Output of a DFT surrogate for possibly hypothetical materials (not first-principles results).

We ran ML-DFT (r2SCAN) on LaVO₃ [No. 40] (at 300 K) and found that its four phonon percent of heat carrying phonons scattering is 5.22.
We ran ML-DFT (r2SCAN) on HfZrPd [No. 123] and found that its elastic constant (C11) is 212 GPa.
When MgSc15Ga3Ni6 [P21/c] is calculated with ML-DFT (r2SCAN), the least unscreened plasma energy over polarisations is 1.24 eV.
We ran ML-r2SCAN+U shifted to the HSE06 gap on BaRuSn(VO4)3 [R3c] and found that its refractive index at 589 nm (across c) is 2.25.
We ran ML-r2SCAN+rVV10 on Cs₃Sr₂MnAs₆ [No. 12] and found that its vibrational free energy (50 K) is 19.4 meV/atom.
We ran ML-DFT (r2SCAN) on Ti₃SbB₃O₁₃ [No. 146] (at 300 K) and found that its lattice thermal conductivity is 7.5 W/(m K).
When Cs₅SnP₃ [No. 62] is calculated with ML-r2SCAN+rVV10, the mean phonon frequency is 108 cm-1.
We ran ML-DFT (r2SCAN) on Ti5C4As [Immm] and found that its mean interband ε2 from 800 to 2500 nm is 26.9.
We ran ML-DFT (r2SCAN) on CaCePa₂O₈ [No. 119] and found that its longitudinal sound speed is 5.99 km/s.
We ran ML-r2SCAN + spin-orbit coupling on YCu₃S₃ [No. 162] and found that its conduction spin splitting coefficient α is 0.0000 eV Å.
When Ti₂Pd₉La [No. 123] is calculated with ML-DFT (r2SCAN), the least unscreened plasma energy over polarisations is 2.38 eV.
When AsIrS [No. 31] is calculated with ML-DFT (r2SCAN), the Debye temperature is 431 K.
We ran ML-DFT (r2SCAN) on La₂Cu₃Ge [No. 194] and found that its Poisson ratio is 0.335.
We ran ML-DFT (r2SCAN) on Zr₄NiPt₃ [No. 123] and found that its magnetic moment is 0.001 μB per atom.
When Na2TiSnO5 [P-6c2] is calculated with ML-DFT (r2SCAN), the elastic constant (C33) is 130 GPa.
When Zr4Sc3Ir2 [I4/mmm] is calculated with ML-DFT (r2SCAN), the sunlight absorbed by an opaque piece is 41.4 %.
We ran ML-r2SCAN+rVV10 with HSE06 band edges on the KErS₂(0001) (R3̄m)/SiO₂(110) (I4̄2d) heterojunction (remark: 4f levels left out) and found that its conduction offset (film less substrate) is 1.00 eV.
We ran ML-DFT (r2SCAN) on CaCu₃Ge [No. 123] and found that its absorption of a small sphere in water (400 to 700 nm) is 25.2 μm²/μm³.
We ran ML-DFT (r2SCAN) on MgH₂Se₂O₈ [No. 14] (at 300 K) and found that its frequency below which heat is carried (90%) is 182 cm-1.
When the ZnO(0001̄)–NbRh₃ interface is calculated with ML-r2SCAN with HSE06 band edges (remark: this method failed a lab check), the hole barrier is 2.30 eV.
When BaSeAs [No. 187] (at 300 K) is calculated with ML-DFT (r2SCAN), the frequency below which heat is carried (90%) is 89 cm-1.
When the BiCoO₃(010) surface [No. 62] is calculated with ML-DFT (r2SCAN), the tensile surface stress averaged over directions is 0.79 N/m.
When Co2Ti3Rh [R-3m] is calculated with ML-DFT (r2SCAN), the volume is 13.8 Å³ per atom.
We ran ML-r2SCAN+U+rVV10 on Ca3ZnF12 [I4/mmm] and found that its estimated gap slope with log volume is 1.28 eV.
When RbDyTiCl₆ [No. 149] is calculated with ML-r2SCAN+rVV10 shifted to the HSE06 gap, the birefringence at 589 nm is 0.047.
We ran ML-DFT (r2SCAN) on Zn₃Re₁₀Rh₂ [No. 164] and found that its isochoric specific heat at 298 K is 0.156 J/(g K).
When Ag₃Hg₂F₇ [No. 43] is calculated with ML-r2SCAN+U, the magnetic moment is 0.000 μB per atom.
We ran ML-DFT (r2SCAN) on Ta₂V₄Ti₃C₃ [No. 15] and found that its cohesive energy with spin-orbit coupling is 6.36 eV/atom.
We ran ML-DFT (r2SCAN) on EuRhGaGe [No. 186] and found that its volume is 20.2 Å³ per atom.
When Sc₇Zn₃Fe₃BiPt [No. 62] is calculated with ML-DFT (r2SCAN), the interband ε2 (3 eV) is 13.3.
When the (010) surface of CaSb2O6 [C2/m] (from the bulk band edges) is calculated with ML-DFT (r2SCAN), the electron affinity is 4.19 eV.
When Pnma ZrPtGe(100) on Pmn21 AgCu2PS4(110) is calculated with ML-r2SCAN+rVV10 with HSE06 band edges (remark: this method failed a lab check), the hole barrier is 1.05 eV.